At the ML-r2SCAN level, Hf4Au5Ge (P4/mmm) shows an ω_p,min of 2.85 eV. According to ML-r2SCAN, Li8Zr7Ge10 (Cmmm) has a reflectivity (550 nm) of 48.5 %. At the ML-r2SCAN level, CuMgAgF6 (P42nm) shows a stiffness matrix element C66 of 81.9 GPa. According to ML-r2SCAN, Co16Al15B (Cmmm) has a crystal density of 6.34 g/cc.